Machine-learned estimates follow: all values approximate what the named method would give, and none is a calculation or measurement. Some random noise has been added.

ML-HSE06 pair dissociation energy (energy needed to split the neutral pair into isolated neutral defects) for a complex of interstitial S and an interstitial S atom at nearest-neighbour separation in SiGe (F-43m): about 0.6 eV.
Using ML-HSE06, we find that the trapping energy (energy released when the neutral cluster binds one more neutral interstitial) for a single Co interstitial trapped by a cluster of three N substituted next to a vacancy in Si (Fd-3m) is about 1.3 eV.
Our ML-HSE06 estimate of the pair binding strength (energy by which the neutral pair lies below its separate neutral constituents) for the first-neighbour pair formed by one Al atom in an interstitial position and substitutional Mn on the In site in zinc-blende InP is 0.7 eV.
Property: pairwise binding energy; system: Ag on the Be sublattice and a single Re atom replacing Be on neighbouring sites in BeO (P63mc) (remark: all defects neutral); ML-HSE06 value: 6.67 eV.
ML-HSE06 puts the binding energy (neutral pair relative to its separate neutral parts, positive if bound) for one Ru atom in an interstitial position adjacent to B at a site normally held by Al in AlN (P63mc) at about 1.8 eV.
The attachment energy (one extra neutral interstitial joining a neutral cluster, positive if bound) obtained with ML-HSE06 for an interstitial Pd atom held at a vacancy whose nearest neighbours include two Mg in Ge is about 2.07 eV.
The ML-r2SCAN+rVV10 functional places the work of separation after relaxation for the Cu(001)/TiSi-ended Ti5Si3(0001) (Mn5Si3 structure) boundary decorated with Si at 10.5 atoms per nm² (remark: this method has passed no lab check, and failed one on pairs that react) at 2.66 J/m2.
Using ML-r2SCAN, we find that the relaxed work of separation (impurity left on the energetically preferred surface) for an overlayer of Sb(0001) on A-type sesquioxide-type La2O3(0001) with 2.29 ML of S at the buried interface (remark: not checked against measurements) is 0.00 J/m2.
The ML-HSE06 total binding energy (neutral cluster relative to all its separate neutral parts, positive if bound) for a vacancy with one S and three Mg on neighbouring lattice sites in silicon is 7.0 eV.
With exchange and correlation described by ML-r2SCAN, the relaxed work of separation (cost per unit area of detaching the film, with the impurity on the more favourable face) for NbN(110) (rock salt structure) covered first with 8.5e14 atoms/cm² of Cr and then with W(110) (remark: not checked against measurements) is about 5.0 J/m².
For a system consisting of the vacancy-dopant cluster S4V in Si with interstitial Au attached (remark: all defects neutral), the ML-HSE06 interstitial trapping energy is 1.8 eV.
Density functional theory with ML-HSE06 puts the binding energy (energy released when two neutral defects form a neutral pair) for a complex of the F_i defect and a single vanadium interstitial at nearest-neighbour separation in silicon at about 0.9 eV.
Going by ML-r2SCAN, the best-site segregation energy for P at a site normally held by Si at an interface site in the Bi (arsenic type)/Si(111) stack (remark: an idealized interface) should be -0.9 eV.
In ML-HSE06, the pair binding energy associated with Te occupying one S site and an added Cu atom on top of the layer side by side in monolayer WS2 (remark: all defects neutral) is 0.3 eV.
At the ML-HSE06 level, the binding energy (energy released when two neutral defects form a neutral pair) for an extra Ta atom between lattice sites and one As atom in place of a host Si atom on neighbouring sites in Si (Fd-3m) is about 0.4 eV.
In the case of a defect pair in AlAs with an extra Al atom between lattice sites next to a single Si atom replacing As, the neutral-state binding energy from ML-HSE06 is about 2.2 eV.
The short answer is that the ML-HSE06 pair binding energy (neutral charge states, negative if unbound) for the As-on-O substitution directly beside Co at an interstitial site in HfO2 (Pca21) is about 4.0 eV.
ML-r2SCAN | the Sn_Ge substitutional defect sitting between the Mo3Si (A15) film and the Ge(110) surface (remark: an idealized interface) | bulk-to-interface transfer energy (dopant energy at the best interface site minus that in the semiconductor) | about -0.5 eV
